crystal, space group, case, method, remark, charge-state transition level (0/−) referenced to the VBM [eV]
Li2O, "Pn-3m, no. 224", O self-interstitial, ML-DFT-HSE06, further charges may be stable, 3.21
BaIn2O4, "P21/c, no. 14", substitutional K on the Ba site, ML-DFT-HSE06, further charges may be stable, 0.52
ordered GeSe0.5S0.5, "Pmc21, no. 26", substitutional Ga on the Ge site, ML-DFT-HSE06, further charges may be stable, 0.60
MgCO3, R-3c, Li on Mg's site, ML-DFT-HSE06, further charges may be stable, 0.84
LaSe2, "P21/c, no. 14", substitutional Sc on the Se site, ML-r2SCAN+rVV10 with HSE06 band edges, further charges may be stable, 0.44
AgCuCdSiSe4, "I-4, no. 82", missing Cd atom, ML-r2SCAN+rVV10 with HSE06 band edges, further charges may be stable, 0.07
ordered Hf0.75Zr0.25O2, "P-1, no. 2", substitutional La on the Hf site, ML-r2SCAN with HSE06 band edges, further charges may be stable, 0.79
CaGeSiO5, "C2/c, no. 15", substitutional N on the O site, ML-DD-RSH-CAM, further charges may be stable, 3.90
Sr3ThF10, Cmcm, interstitial F, ML-r2SCAN with HSE06 band edges, further charges may be stable, 2.09
CsAs2Se3, "Pnma, no. 62", substitutional Sb on the Se site, ML-DFT-HSE06, further charges may be stable, 0.97
ZnAlCrS4, "P3m1, no. 156", substitutional As on the S site, ML-DFT-HSE06, further charges may be stable, 0.91
Ba2Sn2As3P, "C2, no. 5", Ba antisite on the Sn site, ML-r2SCAN with HSE06 band edges, further charges may be stable, 0.31
As2Se3, C2/m, C on As's site, ML-r2SCAN+rVV10 with HSE06 band edges, further charges may be stable, 0.23
B, Pnnm, interstitial H, ML-r2SCAN with HSE06 band edges, further charges may be stable, 2.26
Cu2CdSiTe2Se2, "Fmm2, no. 42", substitutional In on the Cd site, ML-r2SCAN+rVV10 with HSE06 band edges, further charges may be stable, 1.04
MgCr4CdS4O4, "C2/m, no. 12", Cr self-interstitial, ML-r2SCAN with HSE06 band edges, further charges may be stable, 1.99